Provenance: each value below was estimated by a machine-learned model emulating the named method, and none was calculated or measured. Some random noise has been added.

The estimated HSE06 data give the binding energy for the Ta_i defect next to Mn at a site normally held by Si in Si (Fd-3m) (remark: all defects neutral) as 2.83 eV.
Estimated HSE06 puts the defect binding energy (pair and separate parts all uncharged, positive means bound) for the nearest-neighbour configuration of As on the O sublattice and Na substituting for Hf in monoclinic HfO2 at about 4.18 eV.
Estimated r2SCAN+rVV10 puts the relaxed separation energy per unit area for the Cu(001)/rock salt-type TiN(001) junction incorporating 3/4 ML of S (remark: this method has passed no lab check, and failed one on pairs that react) at 1.4 J/m2.
For the Sn(100)/TaN(001) (rock salt structure) boundary decorated with 12.5 atoms/nm² of H (remark: not checked against measurements), the relaxed separation energy per unit area expected from estimated r2SCAN is 0.6 J/m².
The estimated HSE06 result for the pair dissociation energy (energy needed to split the neutral pair into isolated neutral defects) of the product of an extra Zn atom between lattice sites falling into a vacancy on the Sc sublattice in bixbyite Sc2O3 is about 9.3 eV.
At the estimated HSE06 level, the sequential binding energy (energy with which the preformed neutral cluster holds one further neutral interstitial) for interstitial Na held at the vacancy-dopant cluster B4V in germanium is 2.8 eV.
For the complex binding energy (sum of the two neutral formation energies minus that of the neutral pair) for F occupying one Mo site directly beside P at a site normally held by Te in monolayer MoTe2, the estimated HSE06 value is 2.65 eV.
In the estimated HSE06 description of the 1NN complex of the Ta_Si substitutional defect with the Pd_Si substitutional defect in SiGe, the pair binding strength (energy by which the neutral pair lies below its separate neutral constituents) is 1.82 eV.
The estimated HSE06 data give the binding energy (drop in energy from two distant neutral defects to one neutral pair) for the Br-on-Si substitution immediately neighbouring substitutional Ba in Si as 3.3 eV.
Checked the estimated HSE06 defect binding energy (pair and separate parts all uncharged, positive means bound) for the first-neighbour pair formed by Bi substituting for Zn and the Se-on-O substitution in ZnO (P63mc) and got -0.22 eV.
If estimated HSE06 is used for the first-neighbour pair formed by the P_O substitutional defect and substitutional Co on the Ge site in rutile GeO2, the resulting defect binding energy (pair and separate parts all uncharged, positive means bound) is 1.72 eV.
[estimated r2SCAN] The segregation energy (dopant energy at the best interface site minus that inside the semiconductor) for substitutional Bi located at the SiGe(110)/Nb3Au2 (relaxed from COD 1510447) boundary (remark: an idealized interface) is about -0.82 eV.
This section concerns the Ca(111)/C-ended tungsten carbide-type WC(0001) junction incorporating 11.6 atoms of B per square nanometre (remark: not checked against measurements), whose relaxed work of separation (cost per unit area of detaching the film, with the impurity on the more favourable face) in estimated r2SCAN is about 1.90 J/m2.
The short answer is that the estimated r2SCAN dopant segregation energy (best interface site relative to the semiconductor interior, negative if the interface is preferred) for the Zn interstitial located at the SiGe(110)/V3Ge boundary (remark: an idealized interface) is about -1.5 eV.
Turning to Bi(0001) on MnP-type NiGe(011) with 8.4e14 S atoms per square centimetre trapped beneath the film (remark: this method has passed no lab check, and failed one on pairs that react), the estimated r2SCAN+rVV10 work of adhesion (energy per area to part the interface into relaxed surfaces, leaving the impurity where the energy is lower) amounts to about 0.70 J/m².
